ML-r²SCANh predicts that Ti15WS32 [R-3m, #166] has an enthalpy of formation of -1.47 eV atom⁻¹.